PdAu6In (Amm2) by ML-DFT-r2SCAN → formation enthalpy -0.1 eV/atom
InSb0.5625P0.4375/AlSb0.625As0.375 on a (001) InAs substrate by ML-HSE06 + SOC (remark: this method failed a lab check) → electron barrier from InP0.4375Sb0.5625 into AlAs0.375Sb0.625 0.6 eV
amorphous Ge41Si17Te22Se20 by ML-r2SCAN+rVV10 (remark: a learned potential made the glass) → E 37 GPa
ZnTa4O11 (P6322) by ML-DFT-r2SCAN → electron band mass 2.5 mₑ
bilayer HfNBr by ML-r2SCAN+rVV10 (remark: this method failed a lab check) → work of separation 0.25 J m-2
monoclinic VS4 (010)/cubic InP (111)B interface by ML-r2SCAN+rVV10 (remark: this method failed a lab check) → work of separation 0.5 J m-2
KTaO3/NaTaO3 on a (001) Ba0.5Sr0.5HfO3 substrate by an ML model of a dielectric-dependent hybrid + SOC (remark: this method failed a lab check) → electron barrier from KTaO3 into NaTaO3 0.2 eV
La2O3 (Ia-3), oxygen vacancy (V_O) diffusion, ion charge: -2, path: the easiest by ML-r2SCAN on a learned potential's paths → barrier height for migration 0.8 eV
Cs2Fe2Cu4P5 (I4/mmm) by ML-DFT-PBEsol → G 36 GPa
amorphous Hf67La21Al12 oxide by ML-r2SCAN+rVV10 (remark: a learned potential made the glass) → formation energy per atom -3.7 eV/atom
I4/mmm Y2BiO2(101) on R3m InGaZnO4(11-20) by ML-r2SCAN+rVV10 with HSE06 band edges (remark: this method failed a lab check) → n-type SBH -0.1 eV
Ag2MgSnS4 (I-4), tin-site antimony by ML-r2SCAN with HSE06 band edges (remark: further charges may be stable) → charge-state transition level (0/−1) referenced to the VBM 1.7 eV
a-HfSiO4 with a PbIr metal gate by ML-DFT-r2SCAN (remark: a learned potential made the glass; this method failed a lab check) → eWF 4.3 eV
MgPd on ZnS(110) by ML-DFT-r2SCAN → interface energy per unit area 0.4 J m-2
non-crystalline Al-Ga-In-O (cation ratio Al:Ga:In = 46:41:13) by ML-r2SCAN+rVV10 (remark: a learned potential made the glass) → formation energy per atom -2.5 eV/atom
MoO3 (Pnma), (001) surface by ML-DFT-r2SCAN → E_vac − E_VBM 8.6 eV